Estimates, from a fitted model

# ML-estimated direct energy gap [eV]; ML-estimated temperature of fusion [K]
Al1.02In1.96Ga0.918Gd0.102P4 is 2.27 1383
OsSi4Ge4 is 0.81 1131
HfS5 is 2.03 948
Nd2Ti2S2O5 is 2.00 1929
HoIn0.2Rh0.8O3 is 2.05 2013
In0.9AgSn0.1O2 is 2.84 1510
(OH3NH3)3Bi2I9 is 2.53 551
C4Cl2PtRb2S4 is 2.97 608